Machine-learning estimates, not calculations

Crystal & Functional & Remark & Result \\
\hline
NiSi (011) deposited on Na$_2$PtO$_2$ (011) & ML-estimated r2SCAN+rVV10 & this method failed a lab check: work of separation & separation work 1.63 J/m² \\
R-3m PdCoO2(0001) on P2/c ScTaO4(110) & ML-estimated r2SCAN+rVV10 & this method failed a lab check: work of separation & separation work 1.82 J/m² \\
bcc W (100) deposited on SrGa$_4$ (103) & ML-estimated r2SCAN+rVV10 & - & separation work 3.34 J/m² \\
I-42d CdGeAs2(100) on I-42d MgGeAs2(100) & ML-estimated r2SCAN+rVV10 & - & separation work 1.08 J/m² \\
P-6m2 TaN(10-11) on Fm-3m Al(110) & ML-estimated r2SCAN+rVV10 & - & separation work 3.78 J/m² \\
NiSi (001) deposited on ErSb (100) & ML-estimated r2SCAN+rVV10 & - & separation work 1.62 J/m² \\
AgMg (110) in contact with LaInO$_3$ (001) & ML-estimated r2SCAN+rVV10 & this method failed a lab check: a work of adhesion's change between two substrates & ideal work of separation (W$_{sep}$) 1.76 J/m² \\
NdGa$_2$ (0001) deposited on ScAl$_3$N$_4$ (010) [wurtzite (11-20)] & ML-estimated r2SCAN+rVV10 & this method failed a lab check: work of separation & separation work 1.9 J/m² \\
Ca (110) deposited on Mg$_2$Ge (110) & ML-estimated r2SCAN+rVV10 & this method failed a lab check: work of separation & separation work 1.3 J/m² \\
LaNi$_2$ (110) deposited on In (001) & ML-estimated r2SCAN+rVV10 & - & separation work 2.3 J/m² \\
I4/mmm MoSi2(001) on I-42m Cu2HgSiTe4(001) & ML-estimated r2SCAN+rVV10 & this method failed a lab check: work of separation & separation work 1.16 J/m² \\
Cu$_2$HgSiSe$_4$ (110) deposited on BaTe$_2$ (112) & ML-estimated r2SCAN+rVV10 & - & separation work 0.59 J/m² \\
VN (100) deposited on PbZrO$_3$ (011) & ML-estimated r2SCAN+rVV10 & this method failed a lab check: work of separation & separation work 0.92 J/m² \\
CaTe (100) deposited on AgYTe$_2$ (001) & ML-estimated r2SCAN+rVV10 & - & separation work 0.34 J/m² \\
Co$_2$FeAl (100) deposited on RuAs$_2$ (101) & ML-estimated r2SCAN+rVV10 & this method failed a lab check: work of separation & separation work 3.31 J/m² \\
Cd (0001) in contact with Pd$_2$Si (10$\bar{1}$1) & ML-estimated r2SCAN+rVV10 & this method has passed no lab check, and failed one on pairs that react & ideal work of separation (W$_{sep}$) 1.95 J/m² \\